Machine-learning estimates, not calculations

{"formula": "LaMg2(100)/Cu2SiS3(010) stack", "xc": "ML-r2SCAN+rVV10", "remark": "this method failed a lab check: work of separation", "work per unit area to separate the interface into two free surfaces [J/m2]": 1.9}
{"formula": "Ti(10-10)/SrGa4O7(100) stack", "xc": "ML-r2SCAN+rVV10", "remark": "this method failed a lab check: work of separation", "work per unit area to separate the interface into two free surfaces [J/m2]": 3.8}
{"formula": "HoTl(100)/CaTiO3(001) stack", "xc": "ML-r2SCAN+rVV10", "remark": "this method failed a lab check: work of separation", "work per unit area to separate the interface into two free surfaces [J/m2]": 2.2}
{"formula": "LuMg(110)/InBi(001) stack", "xc": "ML-r2SCAN+rVV10", "work per unit area to separate the interface into two free surfaces [J/m2]": 1.5}
{"formula": "MgB2(0001)/IrP3(110) stack", "xc": "ML-r2SCAN+rVV10", "remark": "this method failed a lab check: work of separation", "work per unit area to separate the interface into two free surfaces [J/m2]": 2.7}
{"formula": "P21/m Ta2Se3(10-1) on I41/amd Sn(100)", "xc": "ML-r2SCAN+rVV10", "work per unit area to separate the interface into two free surfaces [J/m2]": 0.5}
{"formula": "P21/c TaON(100) on Fm-3m KI(100)", "xc": "ML-r2SCAN+rVV10", "work per unit area to separate the interface into two free surfaces [J/m2]": 0.6}
{"formula": "Al3Sc(111) on B-ended ScB2(0001) (aluminium diboride structure)", "xc": "ML-r2SCAN+rVV10", "remark": "this method has passed no lab check, and failed one on pairs that react", "reversible work per unit area to separate the interface into two free surfaces [J/m2]": 4.1}